Estimates, from a fitted model

# ML-estimated hardness [gigapascals]; ML-estimated average atomic volume [Å³/atom]; ML-estimated Young's modulus [GPa]
ZrTiAs | 7.6, 17.59, 194
TmSiRh | 7.2, 17.30, 178
TaWN₂ | 19.4, 10.46, 453
TbNbC₂ | 16.4, 13.45, 321
Mn0.4Co1.6NiRu | 2.14, 11.94, 263
VC₀.₈₈₃₆Si₀.₀₅₆₄ [Fm-3m, #225] | 25.5, 9.60, 425
Co₄Zn | 2.62, 11.73, 176
Cs₃Cd₃Si₃As₇ | 3.15, 28.3, 43.1